an ML model of the study of a defect (r2SCAN, against HSE06's band edges) predicts that Zn on Sn's site in ZnBi2SnO6 (R3) (remark: further charges may be stable) has a defect's formation energy in mid-gap, under the growth that favours it of -0.01 eV. ML-r²SCAN gives the (100) surface of ZrAu9 (C2/m) a work function of 4.93 eV. ML-HSE06 gives O on F's site in Ba2Sn3F10 (C2/m) (remark: further charges may be stable) a transition level above valence band (+1/0) of 1.03 eV. ML-r2SCAN+rVV10 gives amorphous La–Si–O–N (40.2 at.% La, 4.5 at.% Si, 27.7 at.% O and 27.7 at.% N) (remark: a learned potential made the glass) a density of 5.99 g/cm³.